Ag₃EuO₄ (No. 218) by ML-r2SCAN => vt 1.72 km s⁻¹
Ti4Au5C3 (Pmmn) by ML-r2SCAN => ρλ 20.7 ×10⁻¹⁶ Ω m²